Machine-learning estimates, not calculations

Crystal	Space group	Case	Method	Remark	Result
4H-SiC	P63mc	complex formed by a Ga-for-Si substitution and a Ru-for-C substitution	estimated HSE06 hybrid DFT	shallow levels aren't counted	trap level Et − Ev (0/+1) 2.18 eV
ZnTe	F-43m	Te on Zn's site next to interstitial Na	ML-estimated HSE06 hybrid DFT	shallow levels aren't counted	trap level Et − Ev (0/+1) 1.17 eV
AlN	-	complex formed by a La-for-Al substitution and interstitial Li	surrogate HSE06 hybrid DFT	shallow levels aren't counted	trap level Et − Ev (-1/+1) 5.29 eV
monoclinic HfO2	P21/c	Al on Hf's site next to a vacancy of Hf	ML-estimated HSE06 hybrid DFT	shallow levels aren't counted	trap level Et − Ev (-1/0) 1.23 eV
c-In2O3	-	complex formed by a Si-for-O substitution and a Ta-for-In substitution	ML-HSE06 hybrid DFT	shallow levels aren't counted	trap level Et − Ev (0/+1) 2.46 eV
α-Al2O3	R-3c	As on Al's site next to Fe on Al's site	ML-HSE06 hybrid DFT	shallow levels aren't counted	trap level Et − Ev (+2/+3) 0.27 eV
cubic Sc2O3	Ia-3	complex formed by a Ca-for-Sc substitution and a Ga-for-Sc substitution	estimated HSE06 hybrid DFT	shallow levels aren't counted	trap level Et − Ev (-1/0) 0.9 eV
alpha-quartz GeO2	-	complex formed by a Li-for-Ge substitution and interstitial F	surrogate HSE06 hybrid DFT	shallow levels aren't counted	trap level Et − Ev (-1/0) 2.18 eV
alpha-quartz SiO2	P3221	Ca on Si's site next to interstitial K	estimated HSE06 hybrid DFT	shallow levels aren't counted	trap level Et − Ev (0/+1) 1.93 eV
2H-WSe2	-	complex formed by a Ca-for-W substitution and a Ge-for-W substitution	ML-HSE06 hybrid DFT	shallow levels aren't counted	trap level Et − Ev (-2/-1) 0.64 eV
rhombohedral AlLaO3	R-3c	complex formed by a C-for-O substitution and a Ge-for-La substitution	ML-predicted HSE06 hybrid DFT	shallow levels aren't counted	trap level Et − Ev (-1/0) 3.07 eV
monoclinic ZrO2	P21/c	C on O's site next to interstitial Cl	estimated HSE06 hybrid DFT	shallow levels aren't counted	trap level Et − Ev (+3/+5) 2.43 eV
zircon-type HfSiO4	-	complex formed by a Sr-for-Hf substitution and a Sr-for-Si substitution	ML-predicted HSE06 hybrid DFT	shallow levels aren't counted	trap level Et − Ev (-2/0) 1.64 eV
alpha-SnO	-	complex formed by an As-for-O substitution and a Be-for-Sn substitution	surrogate HSE06 hybrid DFT	shallow levels aren't counted	trap level Et − Ev (-1/0) 0.32 eV
sinoite (Si2N2O)	-	complex formed by a Be-for-Si substitution and a C-for-N substitution	ML-predicted HSE06 hybrid DFT	shallow levels aren't counted	trap level Et − Ev (0/+1) 1.04 eV
GaN	-	complex formed by a Na-for-Ga substitution and a Ti-for-Ga substitution	estimated HSE06 hybrid DFT	shallow levels aren't counted	trap level Et − Ev (-1/0) 0.7 eV
MgO	Fm-3m	As on O's site next to Ti on Mg's site	ML-HSE06 hybrid DFT	shallow levels aren't counted	trap level Et − Ev (+1/+2) 1.58 eV
GaAs	-	complex formed by a Sc-for-Ga substitution and interstitial Ni	estimated HSE06 hybrid DFT	shallow levels aren't counted	trap level Et − Ev (0/+1) 0.21 eV
beta-Si3N4	-	complex formed by a Sb-for-Si substitution and a Sn-for-Si substitution	ML-predicted HSE06 hybrid DFT	shallow levels aren't counted	trap level Et − Ev (-3/-1) 4.57 eV
ZrHfO4	Pc	complex formed by a P-for-Zr substitution and a Sb-for-Hf substitution, chemically ordered alloy	ML-estimated HSE06 hybrid DFT	shallow levels aren't counted	trap level Et − Ev (-2/0) 4.46 eV
cubic Y2O3	Ia-3	I on O's site next to La on Y's site	ML-estimated HSE06 hybrid DFT	shallow levels aren't counted	trap level Et − Ev (-1/+1) 4.78 eV
C	Fd-3m	complex formed by a substitutional Si impurity and a C interstitial	surrogate HSE06 hybrid DFT	shallow levels aren't counted	trap level Et − Ev (-1/0) 3.33 eV
2H-MoS2	-	complex formed by a Be-for-Mo substitution and interstitial Be	estimated HSE06 hybrid DFT	shallow levels aren't counted	trap level Et − Ev (-1/0) 0.64 eV
CaF2	Fm-3m	complex formed by an O-for-F substitution and interstitial Cl	ML-HSE06 hybrid DFT	shallow levels aren't counted	trap level Et − Ev (-2/-1) 5.22 eV